Estimates, from a fitted model

IIRC the ML-estimated static dielectric constant of H$_{5}$Cl$_{0.4}$I$_{0.6}$O$_{6}$ is around 4.95. IIRC the ML-estimated Debye temperature θ_D of AlCo$_{4}$P$_{12}$ is around 660 K. IIRC the ML-estimated volume per atom of LaSi$_{2}$Rh is around 19.18 Å³. IIRC the ML-estimated enthalpy of formation of FeMg$_{2}$ is around 0.00 eV/atom. IIRC the ML-estimated fundamental band gap of CdFeCl4 is around 3.10 eV. IIRC the ML-estimated fundamental band gap of Al$_{1.94}$Ga$_{0.06}$O$_{3}$ is around 8.56 eV. IIRC the ML-estimated fundamental band gap of H3Bi(VO4)2 is around 2.57 eV. IIRC the ML-estimated transverse velocity of Zr$_{0.47}$Ti$_{0.53}$ is around 2.55 km/s. IIRC the ML-estimated fundamental band gap of Bi0.94Ru0.06SbYO4Cl is around 1.68 eV. IIRC the ML-estimated direct bandgap of PO$_{2}$H is around 7.09 eV. IIRC the ML-estimated Debye temperature θ_D of Mn$_{5.62}$Ni$_{7.38}$ is around 380 K. IIRC the ML-estimated Debye temperature θ_D of Ho$_{2}$Cu$_{12}$Sb$_{7}$ is around 260 K.